Surrogate-model predictions

ML-predicted r2SCAN+rVV10 gives Ti6O (0001) (P-31c)/PtIn2 (110) (Fm-3m) an ideal work of separation of 3.3 J m-2. ML-predicted r2SCAN+rVV10 gives Na2S5 (110) (Pnma)/GaAs (100) (F-43m) an ideal work of separation of 0.7 J m-2. ML-predicted r2SCAN+rVV10 predicts that V (110) (Im-3m)/SrZrN2 (10-14) (R-3m) (remark: this method failed a lab check: work of separation) has an ideal work of separation of 2.2 J m-2. ML-predicted r2SCAN+rVV10 predicts that Zr3Te (110) (I-4)/Fe3O4 (110) (Fd-3m) has an ideal work of separation of 4.1 J m-2. ML-predicted r2SCAN+rVV10 predicts that InBi (001) (P4/nmm)/Pt (111) (Fm-3m) has an ideal work of separation of 1.7 J m-2. ML-predicted r2SCAN+rVV10 predicts that Im-3m Cs(111) on P-3m1 Ag2BaS2(0001) (remark: this method failed a lab check: work of separation) has an ideal work of separation of 0.4 J m-2. ML-predicted r2SCAN+rVV10 gives Pm-3m TmIn3(110) on P4/mcc NbTe4(100) an ideal work of separation of 1.3 J m-2. ML-predicted r2SCAN+rVV10 gives Mo (110) (Im-3m)/Hf3AlN (010) (Cmcm) an ideal work of separation of 4.9 J m-2. ML-predicted r2SCAN+rVV10 predicts that CaS (100) (Fm-3m)/InGaSb2 (001) (P-4m2) [zincblende (100)] has an ideal work of separation of 0.5 J m-2. ML-predicted r2SCAN+rVV10 gives Ra (110) (Im-3m)/Au (100) (Fm-3m) an ideal work of separation of 2.1 J m-2. ML-predicted r2SCAN+rVV10 predicts that BaAgSb (10-10) (P6_3/mmc)/HfO2 (010) (Pbca) has an ideal work of separation of 0.9 J m-2. ML-predicted r2SCAN+rVV10 predicts that Hf5Ge3 (10-10) (P6_3/mcm)/PtSb (10-10) (P6_3/mmc) has an ideal work of separation of 3 J m-2.